Estimates for ideal, clean interfaces

Calculations on CrB-structured NbB(010) with a CuAu(101) overlayer with estimated r²SCAN+rVV10 (remark: this method has passed no lab check, and failed one on pairs that react) yield a W<sub>sep</sub> of 3.51 J/m².
Calculations on I4/mmm Gd2BiO2(101) on Pnnm InS(010) with estimated r²SCAN+rVV10 (remark: this method failed a lab check: work of separation) yield a W<sub>sep</sub> of 1.46 J/m².
Calculations on the Hf<sub>3</sub>Ge<sub>2</sub>(100)/Bi<sub>2</sub>Al<sub>4</sub>O<sub>9</sub>(010) interface with estimated r²SCAN+rVV10 (remark: this method failed a lab check: work of separation) yield a W<sub>sep</sub> of 2.16 J/m².
Calculations on Fm-3m Al(110) on Pm-3m NdCd(100) with estimated r²SCAN+rVV10 yield a W<sub>sep</sub> of 2.29 J/m².
With estimated r²SCAN+rVV10, we obtain for the Nb<sub>5</sub>Ge<sub>3</sub>(101)/V<sub>2</sub>GaC(0001) interface a W<sub>sep</sub> of 4.74 J/m².
With estimated r²SCAN+rVV10, we obtain for I4/mmm Mn2Au(103) on P63/mmc Hf3Al3C5(0001) a W<sub>sep</sub> of 2.68 J/m².
With estimated r²SCAN+rVV10, we obtain for Pnnm CuSe2(101) on Pm-3m FeCo(110) a W<sub>sep</sub> of 2.59 J/m².
With estimated r²SCAN+rVV10, we obtain for the YCu<sub>5</sub>(10-10)/Nb<sub>3</sub>B<sub>4</sub>(001) interface a W<sub>sep</sub> of 3.74 J/m².
Calculations on R-3m KNdTe2(0001) on R-3m RbSmO2(10-14) with estimated r²SCAN+rVV10 yield a W<sub>sep</sub> of 0.4 J/m².
Calculations on the AuZn(100)/Nb<sub>3</sub>Au(100) interface with estimated r²SCAN+rVV10 yield a W<sub>sep</sub> of 3.63 J/m².
Calculations on the InTe(110)/SrCeN<sub>2</sub>(10-14) interface with estimated r²SCAN+rVV10 (remark: this method failed a lab check: work of separation) yield a W<sub>sep</sub> of 0.88 J/m².
Calculations on the YSi(010)/Hf<sub>2</sub>S(0001) interface with estimated r²SCAN+rVV10 yield a W<sub>sep</sub> of 2.42 J/m².
With estimated r²SCAN+rVV10, we obtain for the ScAlN<sub>2</sub>(100) [wurtzite (11-20)]/Mg<sub>2</sub>GeO<sub>4</sub>(111) interface a W<sub>sep</sub> of 2.55 J/m².
Calculations on the Rh(100)/Cs<sub>2</sub>HgO<sub>2</sub>(001) interface with estimated r²SCAN+rVV10 (remark: this method failed a lab check: work of separation) yield a W<sub>sep</sub> of 0.62 J/m².
Calculations on the Sn(100)/SnO(001) interface with estimated r²SCAN+rVV10 (remark: this method failed a lab check: work of separation) yield a W<sub>sep</sub> of 0.35 J/m².
With estimated r²SCAN+rVV10, we obtain for the AgInSe<sub>2</sub>(103)/CuInO<sub>2</sub>(01-12) interface a W<sub>sep</sub> of 0.87 J/m².
With estimated r²SCAN+rVV10, we obtain for the YMg(100)/Os(0001) interface a W<sub>sep</sub> of 3.6 J/m².
Calculations on the Ti<sub>2</sub>AlN(0001)/WC(11-20) interface with estimated r²SCAN+rVV10 yield a W<sub>sep</sub> of 6.24 J/m².
Calculations on the Ni(111)/TiO<sub>2</sub>(101) (I4<sub>1</sub>/amd) interface with estimated r²SCAN+rVV10 (remark: this method failed a lab check: work of separation) yield a W<sub>sep</sub> of 1.22 J/m².
With estimated r²SCAN+rVV10, we obtain for Pm-3m ThTe(110) on Pmc21 ScAlN2(110) [wurtzite (10-10)] (remark: this method failed a lab check: work of separation) a W<sub>sep</sub> of 1.61 J/m².
With estimated r²SCAN+rVV10, we obtain for the MoP<sub>2</sub>(010)/Y<sub>2</sub>SiO<sub>5</sub>(11-1) interface (remark: this method failed a lab check: work of separation) a W<sub>sep</sub> of 0.7 J/m².
Calculations on P21/m MoTe2(001) on P63/mmc LaSeF(10-10) with estimated r²SCAN+rVV10 (remark: this method failed a lab check: work of separation) yield a W<sub>sep</sub> of 0.2 J/m².
With estimated r²SCAN+rVV10, we obtain for the ScRh<sub>3</sub>(111)/SrTiO<sub>3</sub>(100) interface (remark: this method failed a lab check: work of separation) a W<sub>sep</sub> of 1.85 J/m².
With estimated r²SCAN+rVV10, we obtain for the YGe(010)/HfPdSn(110) interface (remark: this method failed a lab check: work of separation) a W<sub>sep</sub> of 2.4 J/m².
With estimated r²SCAN+rVV10, we obtain for the Be(0001)/CuGaO<sub>2</sub>(01-12) interface (remark: this method failed a lab check: work of separation) a W<sub>sep</sub> of 1.5 J/m².
With estimated r²SCAN+rVV10, we obtain for the CoPt(101)/Y<sub>2</sub>BiO<sub>2</sub>(101) interface a W<sub>sep</sub> of 1.66 J/m².
With estimated r²SCAN+rVV10, we obtain for the tetragonal MoO<sub>2</sub>(100)/Ag(100) interface a W<sub>sep</sub> of 0.86 J/m².
With estimated r²SCAN+rVV10, we obtain for the ZrSi(010)/Li<sub>3</sub>NbO<sub>4</sub>(100) interface (remark: this method failed a lab check: work of separation) a W<sub>sep</sub> of 0.58 J/m².
With estimated r²SCAN+rVV10, we obtain for Mo-terminated rhombohedral MoB2-structured MoB<sub>2</sub>(0001) with a Rh(111) overlayer (remark: this method has passed no lab check, and failed one on pairs that react) a W<sub>sep</sub> of 5.48 J/m².
Calculations on I4/mmm In(101) on P63/mmc Hf(0001) with estimated r²SCAN+rVV10 yield a W<sub>sep</sub> of 2.8 J/m².
Calculations on the ZrTe(10-11)/CaH<sub>2</sub>(100) interface with estimated r²SCAN+rVV10 (remark: this method failed a lab check: work of separation) yield a W<sub>sep</sub> of 1.72 J/m².
Calculations on the LaH<sub>2</sub>(110)/NiS(02-21) interface with estimated r²SCAN+rVV10 yield a W<sub>sep</sub> of 2.5 J/m².